{"compound": "amorphous Al88Sc12 oxide", "method": "ML-r2SCAN with HSE06's shift", "remark": "a learned potential made the glass; this method failed a lab check", "predicted E_Tauc [eV]": 5.94}
{"compound": "ZnCa₂As₂ (130)", "space_group": "Cmc2₁", "method": "ML-r²SCAN", "valence band maximum below the vacuum level [eV]": 3.57}